Rough figures, taken from calculations and perturbed at random

* fcc Rh, Ag substituting Rh and migrating via a Rh vacancy: approximate r2SCAN migration enthalpy (in all three dimensions) 1.87 eV